Values estimated by a neural network

KBa3POTe (I4mm, no. 107)
functional: ML-r²SCAN
highest longitudinal phonon frequency at gamma: 344 cm-1

ScWN3 (Pm, no. 6), temperature: 300 K
functional: ML-r²SCAN
isochoric heat capacity: 2.30 MJ/(m³ K)